Estimated by a model fitted to DFT

surrogate HSE06 predicts that the Te-Al pair (Te_O–Al_Hf) in polar orthorhombic HfO2 in Pca21 has an Eb for Al_Hf (q = -1) + Te_O (q = -2) → (Al_Hf–Te_O) (q = -3) (positive if bound) of 0.82 eV.

estimated HSE06 predicts that the Zn-Bi pair (Zn_C–Bi_Si) in 3C-SiC in F-43m has an Eb for Bi_Si (q = +1) + Zn_C (q = +1) → (Bi_Si–Zn_C) (q = +2) (positive if bound) of 0.1 eV.

ML-estimated HSE06 predicts that Au on Si's site next to interstitial K in diamond cubic Si in Fd-3m has an Eb for n-type limit, EF = Ec (positive if bound) of 1.02 eV.

surrogate HSE06 gives interstitial Fe next to interstitial vanadium (V, which isn't a vacancy) in β-Ga2O3 in C2/m an Eb for Fe_i (q = 0) + vanadium_i (q = +1) → (Fe_i–vanadium_i) (q = +1) (positive if bound) of 0.47 eV.

ML-HSE06 gives N on O's site next to Sr on Al's site in theta-Al2O3 in C2/m an Eb for N_O (q = +2) + Sr_Al (q = +1) → (N_O–Sr_Al) (q = +3) (positive if bound) of 2.37 eV.